Estimates, from a fitted model

Columns: ML-estimated volume per atom [Å³]; ML-estimated shear modulus [GPa]; ML-estimated highest phonon frequency [cm^-1]; ML-estimated T_m [K]
La3 N5 S2 Ta2, 16.4, 77, 732, 2044
Lu1 Os1, 18.7, 64, 175, 2472
Al3 H6 Nb1 O14 Ru2, 9.0, 67, 2156, 1252
C4 Cl2 F4 N2 Ni1, 16.7, 7.5, 1884, 461
Al1 F17 P4 Rb2, 16.0, 7.4, 866, 439
Mg2Ga3Ta3Se2Te12, 29, 17, 286, 1145
La3Dy4Pd4, 26, 17, 150, 1248
KH4C3S3Cl3O, 17.5, 5.4, 2857, 373
Eu1 Ge1 P4 Sr3, 27, 28, 359, 1672
H3 In1 Na12 O12 Ru4, 13.3, 25, 1294, 1025
RbGaMo3As2O16, 14.8, 27, 1062, 1064
Sr3Sn2As4 [P21/c], 29, 27, 220, 1386
Ca3V6FeMoO22, 13.5, 34, 969, 1345
VH5CSe2O7, 11.2, 14, 2982, 546
Cs3 O4 P1, 22, 12, 1006, 1201
tetragonal Ga5 Ni1 [I4/mcm, #140], 16.2, 44, 266, 617
As3 Bi2 H3 O9, 13.6, 20, 1622, 804
Cu6 S8 Y1, 18.0, 27, 387, 1172
Cl1 Cu1 H6 N2, 10.5, 10, 3273, 517
CdH8Ge3Co2O6, 10.9, 21, 2246, 727
P12 Rh19 Sr5, 15.9, 70, 412, 1724
Fe2 Mo1 O7 Te1, 13.5, 29, 922, 1150
Ba1 Er2 O14 Se2 Te2, 15.0, 30, 880, 1326
Ce2Zn1.8Co4.2Ge3, 16.4, 57, 296, 1445